RuO2(110) (P42/mnm)/B6O(01-12) (R-3m) interface
functional: ML-r²SCAN+rVV10
remark: this method failed a lab check
ideal work of separation: 3.11 J/m²

La(0001) (P63/mmc)/ZnS(111)B (F-43m) interface, lattice match 3
functional: ML-r²SCAN+rVV10
remark: this method failed a lab check
ideal work of separation: 2.64 J/m²

CaGe2O5(10-1) (P-1)/As2Se3(010) (P21/c) interface
functional: ML-r²SCAN+rVV10
remark: this method failed a lab check
ideal work of separation: 0.46 J/m²

P42/mnm GeO2(110) on Pnma MoO3(100)
functional: ML-r²SCAN+rVV10
remark: this method failed a lab check
ideal work of separation: 0.27 J/m²